Machine-learning estimates, not calculations

| Compound | System | Functional | Binding energy of the complex (Si_B (q = +1) + Li_i (q = +1) + 2 e⁻ ⇌ (Si_B-Li_i) (q = 0), isolated defects minus complex) [eV] |
|---|---|---|---|
| cubic boron arsenide | Li–Si complex (Li_i–Si_B) | surrogate DFT-HSE06 | 0.08 |